Learned estimates of DFT results for real and hypothetical materials:

[ML-r2SCAN] trigonal BaSrMg₂Si₂ (space group #164) (remark: without LO-TO splitting): highest Γ-point phonon frequency = 306 cm^-1
[ML-r2SCAN] tetragonal CaScS₂F (space group #129), pair of Sc_Ca and Ca_Sc antisite defects, charge: 0: site-exchange energy for two neighboring atoms = 1.24 eV
[ML-HSE06] amorphous Si₁₂As₃₅Se₄₀S₁₃ (at.%) (remark: a learned potential made the glass): predicted band gap excluding tail states = 2.43 eV
[ML-r2SCAN] (102) tetragonal HgZnMg₂S₄ surface (space group #121): valence band maximum below the vacuum level = 6.35 eV
[ML-HSE06] hexagonal La₃FeAlS₇ (space group #173): electronic contribution to the dielectric constant = 5.97
[ML-r2SCAN] (201̄) monoclinic GaSiAgGe surface (space group #6): vacuum work function = 4.53 eV
[ML-r2SCAN] Pt₃Pd/amorphous SiO₂ stack (remark: a learned potential made the glass): rigid work of separation = 0.43 J/m²
[ML-r2SCAN] gold in copper at 400 K: free energy of grain boundary segregation = -0.34 eV
[an ML model of a dielectric-dependent hybrid+SOC] β-(Al₀.₇₅Ga₀.₂₅)₂O₃–β-Al₁.₂₅In₀.₅Ga₀.₂₅O₃ heterointerface, (010) orientation, at the in-plane lattice constant of β-In₀.₂₅Ga₁.₇₅O₃ (remark: this method failed a lab check): conduction band offset Ec(β-Al₁.₂₅In₀.₅Ga₀.₂₅O₃) − Ec(β-Al₁.₅Ga₀.₅O₃) = -0.94 eV
[ML-r2SCAN] indium in cobalt at 400 K: free energy of grain boundary segregation = -0.68 eV
[ML-r2SCAN+rVV10] monoclinic Mg₃H₂₄C₁₀Br₄O₄ (space group #9): average electron effective mass = 1.07 mₑ
[ML-HSE06] (201) monoclinic Cs₄ThO₄ surface (space group #12), from the bulk band edges: valence band maximum below the vacuum level = 2.40 eV
[ML-r2SCAN+U] (010) monoclinic TlInF₄ surface (space group #15): valence band maximum below the vacuum level = 6.47 eV
[ML-r2SCAN+U] rhombohedral SrMn₃O(PO₄)₃ (space group #160): average electron effective mass = 1.90 mₑ
[ML-PBEsol] Cs2Cl (space group P-3m1): ρ(300 K) = 21.8 μΩ-cm
[ML-r2SCAN with HSE06 band edges] NbS/AlGaSb₂(001) interface (remark: this method failed a lab check): n-type barrier height = 0.62 eV